Surrogate-model predictions

We ran ML-predicted r2SCAN+rVV10 on cerium (001) on a vanadium monoboride (111) substrate (remark: this method has passed no lab check, and failed one on pairs that react) and found that its work of separation (WoS) is 3.33 J m-2. When Fm-3m Co2FeAl(100) on Cmcm BaCu4S3(010) is calculated with ML-predicted r2SCAN+rVV10 (remark: this method failed a lab check: work of separation), the work of interfacial separation is 1.82 J m-2. We ran ML-predicted r2SCAN+rVV10 on a film of titanium ditelluride (0001) [P-3m1] on Te3SeO8 (001) [P-1] (remark: this method failed a lab check: work of separation) and found that its work of interfacial separation is 0.19 J m-2. When a film of zinc metasilicate (100) [C2/c] on lead(II) oxide (100) [Pbcm] is calculated with ML-predicted r2SCAN+rVV10, the work of interfacial separation is 0.63 J m-2. When a film of KAs (001) [P212121] on germanium (100) [Fd-3m] is calculated with ML-predicted r2SCAN+rVV10, the work of interfacial separation is 0.72 J m-2. We ran ML-predicted r2SCAN+rVV10 on I4/mmm ZrAl3(101) on R-3m KSmS2(10-14) (remark: this method failed a lab check: work of separation) and found that its work of interfacial separation is 1.05 J m-2. When a film of iridium (110) [Fm-3m] on titanium (10-11) [P63/mmc] is calculated with ML-predicted r2SCAN+rVV10, the work of interfacial separation is 6.75 J m-2. We ran ML-predicted r2SCAN+rVV10 on a film of MgAg (110) [Pm-3m] on InGaO3 (0001) [P63/mmc] (remark: this method failed a lab check: work of separation) and found that its work of interfacial separation is 1.95 J m-2. When lanthanum (111) on a ceria (111) substrate is calculated with ML-predicted r2SCAN+rVV10 (remark: this method failed a lab check: a work of adhesion's change between two substrates), the work of separation (WoS) is 2.55 J m-2. When Cmcm TiSi2(001) on Fm-3m CdF2(111) is calculated with ML-predicted r2SCAN+rVV10 (remark: this method failed a lab check: work of separation), the work of interfacial separation is 1.04 J m-2. When a film of bismuth iridate (111) [Fd-3m] on nickel disilicide (111) [Fm-3m] is calculated with ML-predicted r2SCAN+rVV10, the work of interfacial separation is 3.33 J m-2. We ran ML-predicted r2SCAN+rVV10 on a film of zirconium dodecaboride (100) [Fm-3m] on terbium (0001) [P63/mmc] and found that its work of interfacial separation is 4.19 J m-2.